Mg₂In₂Se₃S (C2, no. 5) | ML-DFT-r2SCAN | universal elastic anisotropy index: 1.14
Sc₂Ga₃Sn₃ (Pmmm, no. 47) | ML-DFT-r2SCAN | universal elastic anisotropy index: 0.62
Y₂Pd₃Cu₂ (P-3, no. 147) | ML-DFT-r2SCAN | universal elastic anisotropy index: 0.49
Y₉P₁₄Ru₆Pt₆ (I4/mmm, no. 139) | ML-DFT-r2SCAN | universal elastic anisotropy index: 0.35